Estimated by a model fitted to DFT

* GaN, diffusing Sn interstitials in charge state 0, wurtzite: ML-predicted r2SCAN kinetic barrier to long-range diffusion 1.48 eV
* 3C-SiC, +2 state of Si-site Cu with an adjacent Si vacancy: surrogate r2SCAN long-range migration barrier 4.53 eV